ML-hybrid DFT (HSE06) gives Sr2Ca2H5N (P21/c) a predicted energy band gap of 3.1 eV.

ML-r2SCAN+rVV10 with HSE06 band edges gives MgSiN2(010) (Pna21) on a Ba2HfS4(001) (I4/mmm) substrate a band offset VBM(MgSiN2) − VBM(Ba2HfS4) of -0.3 eV.

ML-hybrid DFT (HSE06) gives beta-HfB2O5 an ε_inf of 3.6.

ML-DFT (r2SCAN) gives cubic Tb3Bi5O12 (I-43m) (remark: without LO-TO splitting) a highest optical phonon frequency at Γ of 650 cm-1.